compound  theory  remark  estimated Eg (Tauc) [eV]
amorphous Sb19In11Se49S21  ML-r2SCAN with HSE06's shift  a learned potential made the glass; this method failed a lab check  1.34
amorphous Al48Ti26Nb26 oxide  ML-r2SCAN with HSE06's shift  a learned potential made the glass; this method failed a lab check  4.24
non-crystalline Zn–Si–Mg–O (26 at.% Zn, 10.3 at.% Si, 8.5 at.% Mg and 55.2 at.% O)  ML-r2SCAN with HSE06's shift  a learned potential made the glass; this method failed a lab check  3.39
non-crystalline Al–Ti–O (26.4 at.% Al, 11.3 at.% Ti and 62.3 at.% O)  ML-r2SCAN with HSE06's shift  a learned potential made the glass; this method failed a lab check  4.31
amorphous Ti79W21 oxide  ML-r2SCAN with HSE06's shift  a learned potential made the glass; this method failed a lab check  3.96
non-crystalline GeAsTe (atomic ratio Ge:As:Te = 19:35:46)  ML-r2SCAN with HSE06's shift  a learned potential made the glass; this method failed a lab check  0.67
non-crystalline InGeTeS (atomic ratio In:Ge:Te:S = 7:5:81:7)  ML-r2SCAN with HSE06's shift  a learned potential made the glass; this method failed a lab check  0.58
non-crystalline SiTeSe (atomic ratio Si:Te:Se = 15:13:72)  ML-r2SCAN with HSE06's shift  a learned potential made the glass; this method failed a lab check  1.30